Properties predicted by machine learning for real and hypothetical materials (not calculations):

GeV₂O₇ (space group Pnma, No. 62) by ML-r2SCAN+rVV10 -> hole mass 4 m_0
rock salt-structured KCl(001) covered by CuAu(101) by ML-r2SCAN+rVV10 with HSE06 band edges -> Schottky barrier to the conduction band 3.1 eV
Ru₂IrB₃ (space group P-62m, No. 189), (10-10) face by ML-DFT-r2SCAN -> vacuum work function 4.9 eV
InSb/MgTe heterostructure grown on In₀.₂₅Al₀.₇₅Sb(001) by ML-HSE06+SOC (remark: this method failed a lab check) -> CBM of the second layer relative to the first layer 1.2 eV
CdPtW₃S₁₂ (space group P312, No. 149) by ML-HSE06+D3 -> formation enthalpy -0.5 eV/atom
YIn₂AlS₆ (space group C2/c, No. 15) by ML-r2SCAN+rVV10 (remark: without LO-TO splitting) -> maximum zone-center phonon frequency (no LO-TO splitting) 459 cm-1
AlAs₁₋ₓPₓ (x = 0.4375)/Si₁₋ₓGeₓ (x = 0.6875) heterostructure grown on GaAs₀.₆₈₇₅Sb₀.₃₁₂₅(001) by ML-HSE06+SOC (remark: this method failed a lab check) -> VBM of the first layer relative to the second layer -1.1 eV
amorphous Sb61Ge11Te23S5 by ML-r2SCAN with HSE06's shift (remark: a learned potential made the glass; this method failed a lab check) -> predicted Tauc-plot optical bandgap 0.3 eV